Estimates for ideal, clean interfaces

We ran ML-r2SCAN+rVV10 on a hexagonal Nb₂GaC (0001)/tetragonal Ag₂BaGeS₄ (110) stack (remark: this method failed a lab check: work of separation) and found that its work of separation is 2.74 J/m².

When a trigonal HfTe₂ (0001)/cubic NaCl (110) stack is calculated with ML-r2SCAN+rVV10 (remark: this method failed a lab check: work of separation), the work of separation is 0.21 J/m².

We ran ML-r2SCAN+rVV10 on a C40 NbGe₂ (101̄0)/cubic SrTe (100) stack (remark: this method failed a lab check: work of separation) and found that its work of separation is 0.86 J/m².

We ran ML-r2SCAN+rVV10 on a tetragonal Pt₃Ge (101)/tetragonal FeNi (101) stack and found that its work of separation is 3.8 J/m².

When a tetragonal Hf₅Te₄ (110)/tetragonal AuI (001) stack is calculated with ML-r2SCAN+rVV10 (remark: this method failed a lab check: work of separation), the work of separation is 0.43 J/m².

We ran ML-r2SCAN+rVV10 on Cu(001) on LaPO4(010) (monazite structure) (remark: this method failed a lab check: a work of adhesion's change between two substrates) and found that its work of separation is 0.67 J/m².

When CuAu (101) bonded to O-terminated PdCoO₂ (0001) is calculated with ML-r2SCAN+rVV10 (remark: this method has passed no lab check, and failed one on pairs that react), the work of separation is 2.68 J/m².

We ran ML-r2SCAN+rVV10 on a hexagonal MgB₂ (0001)/ilmenite-type CaSnO₃ (0001) stack (remark: this method failed a lab check: work of separation) and found that its work of separation is 1.03 J/m².

When a cubic GeTe (110)/cubic Ge (100) stack is calculated with ML-r2SCAN+rVV10, the work of separation is 1.38 J/m².

We ran ML-r2SCAN+rVV10 on a bcc Li (110)/B2 HoRh (100) stack and found that its work of separation is 2.35 J/m².

We ran ML-r2SCAN+rVV10 on P-3m1 Ni2In3(0001) on Pmmn Cu3Ge(100) and found that its work of separation is 1.95 J/m².

We ran ML-r2SCAN+rVV10 on Pd (111) bonded to tetragonal zirconia-type HfO₂ (001) (remark: this method failed a lab check: a work of adhesion's change between two substrates) and found that its work of separation is 1.32 J/m².